Datasheet — Al2.025Ga0.06Te3
ML-estimated elastic constant C12 ........ 5.3 GPa